1. tetragonal Tl4CaSe3 (space group I4/mcm): ML-r²SCAN+rVV10 bulk modulus B0 33.5 GPa
2. BaHf6Nb2Fe4Cu9 (space group I4/mcm), (110) surface: ML-r²SCAN E_vac − EF 3.28 eV
3. InCrAs (space group I4/m): ML-HSE06 predicted electronic band gap 0.00 eV
4. tetragonal BaMoO4 (112)/trigonal La2O2Se (01-11) junction: ML-r²SCAN+rVV10 (remark: this method failed a lab check) work of separation 0.78 J/m^2